Estimates from a network trained on simulations for real and hypothetical materials (not first-principles results):

Si (110) with a HfSn overlayer was studied in ML-r2SCAN with HSE06 band edges (remark: this method failed a lab check), where its electron Schottky barrier equals 0.32 eV.